ML-r2SCAN+rVV10 gives ordered SrBr1.6Cl0.4 (P4/n) a volumetric mass density of 4.23 g cm⁻³.
ML-DFT-r2SCAN predicts that Ra5Hf12N18 (P-31m) has a volumetric mass density of 11.0 g cm⁻³.
ML-DFT-r2SCAN predicts that La2GdZn2PtRh4 (C2/m) has a volumetric mass density of 10.0 g cm⁻³.
ML-DFT-r2SCAN gives ZrCo5V (Pnma) a volumetric mass density of 8.23 g cm⁻³.